Estimated by a model fitted to DFT

| Crystal | Space group | System | Method | Result |
|---|---|---|---|---|
| quartz (SiO₂) | P3₂21, No. 154 | Fe_Si-Ca_Si complex | ML-estimated HSE06 | pairing energy for Ca_Si⁺¹ + Fe_Si⁺¹ ⇌ (Ca_Si–Fe_Si)⁺² (> 0 is attractive) 0.85 eV |
| rutile GeO₂ | P4₂/mnm, No. 136 | Na_Ge-Al_Ge complex | surrogate HSE06 | pairing energy for Al_Ge⁻¹ + Na_Ge⁻³ ⇌ (Al_Ge–Na_Ge)⁻⁴ (> 0 is attractive) -1.18 eV |
| zircon-type HfSiO₄ | - | Naᵢ-Ge_Hf complex | ML-HSE06 | pairing energy for Ge_Hf⁰ + Naᵢ⁺¹ ⇌ (Ge_Hf–Naᵢ)⁺¹ (> 0 is attractive) 0.54 eV |
| InGaZnO₄ | P2/m, No. 10 | Na_In-La_In complex, alloy with ordered site occupancy | ML-HSE06 | pairing energy for E_F at midgap (> 0 is attractive) 0.1 eV |
| zinc-blende GaAs | F-43m | Mg on Ga's site next to Ti on Ga's site | estimated HSE06 | pairing energy for Mg_Ga⁻¹ + Ti_Ga⁰ ⇌ (Mg_Ga–Ti_Ga)⁻¹ (> 0 is attractive) 0.04 eV |
| monoclinic HfO₂ | - | Mg_Hf-As_Hf complex | ML-HSE06 | pairing energy for As_Hf⁺¹ + Mg_Hf⁰ ⇌ (As_Hf–Mg_Hf)⁺¹ (> 0 is attractive) 0.71 eV |
| ZnO | - | Crᵢ-Ag_Zn complex | ML-estimated HSE06 | pairing energy for neutral pair from neutral constituents (> 0 is attractive) 2.34 eV |
| HfZrO₄ | Pc, No. 7 | Sc_Hf-As_O complex, alloy with ordered site occupancy | surrogate HSE06 | pairing energy for neutral pair from neutral constituents (> 0 is attractive) 2.39 eV |
| β-Si₃N₄ | - | Zn_Si-Ge_Si complex | surrogate HSE06 | pairing energy for neutral pair from neutral constituents (> 0 is attractive) 0.08 eV |
| 2H-MoS₂ | - | Kᵢ-Zr_Mo complex | surrogate HSE06 | pairing energy for neutral pair from neutral constituents (> 0 is attractive) 2.24 eV |
| wurtzite BeO | P63mc | Te on O's site next to interstitial Cr | ML-HSE06 | pairing energy for Te_O⁰ + Crᵢ⁻¹ ⇌ (Te_O–Crᵢ)⁻¹ (> 0 is attractive) 1.32 eV |
| β-Ga₂O₃ | C2/m, No. 12 | Oᵢ-Lu_Ga complex | surrogate HSE06 | pairing energy for Lu_Ga⁰ + Oᵢ⁰ ⇌ (Lu_Ga–Oᵢ)⁰ (> 0 is attractive) 0.42 eV |
| sapphire (Al₂O₃) | - | Niᵢ-In_Al complex | ML-predicted HSE06 | pairing energy for In_Al⁰ + Niᵢ⁰ ⇌ (In_Al–Niᵢ)⁰ (> 0 is attractive) 0.36 eV |
| zincblende SiGe | F4̄3m, No. 216 | Al_Ge-Ag_Si complex, alloy with ordered site occupancy | ML-predicted HSE06 | pairing energy for Ag_Si⁰ + Al_Ge⁻¹ ⇌ (Ag_Si–Al_Ge)⁻¹ (> 0 is attractive) 0.45 eV |
| MgO | Fm-3m | La on Mg's site next to interstitial Mg | ML-predicted HSE06 | pairing energy for La_Mg⁺¹ + Mgᵢ⁰ ⇌ (La_Mg–Mgᵢ)⁺¹ (> 0 is attractive) 0.53 eV |
| cubic diamond (C) | - | Naᵢ-Pd_C complex | ML-estimated HSE06 | pairing energy for neutral pair from neutral constituents (> 0 is attractive) 4.47 eV |
| GaN | - | Nᵢ-Fᵢ complex | surrogate HSE06 | pairing energy for Fᵢ⁺¹ + Nᵢ⁺¹ ⇌ (Fᵢ–Nᵢ)⁺² (> 0 is attractive) 1.69 eV |
| c-BN | - | Cl_N-C_N complex | ML-HSE06 | pairing energy for neutral pair from neutral constituents (> 0 is attractive) 4.95 eV |
| CdTe | - | P_Cd-As_Te complex | ML-estimated HSE06 | pairing energy for E_F at the CBM (> 0 is attractive) 0.23 eV |
| zinc-blende ZnS | F-43m | Cl on S's site next to Na on Zn's site | surrogate HSE06 | pairing energy for neutral pair from neutral constituents (> 0 is attractive) 4.24 eV |
| sinoite (Si₂N₂O) | - | O_N-Cl_O complex | ML-estimated HSE06 | pairing energy for neutral pair from neutral constituents (> 0 is attractive) 2.43 eV |
| GaP | - | Feᵢ-C_P complex | surrogate HSE06 | pairing energy for E_F at the VBM (> 0 is attractive) 0.68 eV |
| rhombohedral LaAlO₃ | R3̄c, No. 167 | Sn_Al-Mg_Al complex | estimated HSE06 | pairing energy for Mg_Al⁻¹ + Sn_Al⁺¹ ⇌ (Mg_Al–Sn_Al)⁰ (> 0 is attractive) 0.2 eV |
| 3C-SiC | - | S_C-Cl_Si complex | estimated HSE06 | pairing energy for neutral pair from neutral constituents (> 0 is attractive) 2.48 eV |
| monoclinic ZrO₂ | P2₁/c, No. 14 | Ca_Zr-Be_Zr complex | ML-estimated HSE06 | pairing energy for neutral pair from neutral constituents (> 0 is attractive) 1.54 eV |
| ceria (CeO₂) | - | F_O-Cl_O complex | ML-estimated HSE06 | pairing energy for Cl_O⁺³ + F_O⁺¹ ⇌ (Cl_O–F_O)⁺⁴ (> 0 is attractive) -0.2 eV |
| AlN | - | S_N-Fe_Al complex | ML-HSE06 | pairing energy for Fe_Al⁻¹ + S_N⁺¹ ⇌ (Fe_Al–S_N)⁰ (> 0 is attractive) 1.2 eV |
| diamond cubic Si | Fd-3m | Ti on Si's site next to interstitial O | ML-HSE06 | pairing energy for neutral pair from neutral constituents (> 0 is attractive) 0.36 eV |
| bixbyite In₂O₃ | Ia3̄, No. 206 | Y_In-S_O complex | ML-HSE06 | pairing energy for S_O⁺⁶ + Y_In⁰ ⇌ (S_O–Y_In)⁺⁶ (> 0 is attractive) 0.08 eV |
| CuAu-I ordered InGaAs₂ | - | Mnᵢ-C_Ga complex, alloy with ordered site occupancy | surrogate HSE06 | pairing energy for C_Ga⁺¹ + Mnᵢ⁰ + e⁻ ⇌ (C_Ga–Mnᵢ)⁰ (> 0 is attractive) 0.46 eV |
| cubic Y₂O₃ | Ia3̄, No. 206 | Naᵢ-Ti_Y complex | ML-HSE06 | pairing energy for Ti_Y⁻¹ + Naᵢ⁰ ⇌ (Ti_Y–Naᵢ)⁻¹ (> 0 is attractive) 0.54 eV |
| hexagonal La₂O₃ | P3̄m1, No. 164 | Mnᵢ-Al_La complex | surrogate HSE06 | pairing energy for Al_La⁰ + Mnᵢ⁺² ⇌ (Al_La–Mnᵢ)⁺² (> 0 is attractive) 0.94 eV |